Properties predicted by machine learning for possibly hypothetical materials (not calculations)

ML-r2SCAN+U and HSE06 gives the strontium bismuth oxide SrBi₂O₄ (P3̄) a strongest infrared line's intensity of 1737 km/mol.
ML-r²SCAN gives Sr₂LaZn intermetallic (I4/mmm) a states at Fermi level of 0.7 per eV per atom.